Crystal	Symmetry	Case	Method	Remark	Result
BeMgTe2P4	No. 82	N incorporated on the Te sublattice (N_Te)	an ML model of the study of a defect (r2SCAN, against HSE06's band edges)	further charges may be stable	E_form (mid-gap Fermi level, growth conditions favoring the defect) 2.72 eV
Al2NaF7	No. 150	S incorporated on the F sublattice (S_F), at the chemical potential limit most favorable to the defect	ML-r2SCAN with HSE06 band edges	further charges may be stable	formation energy with the Fermi level at midgap 2.65 eV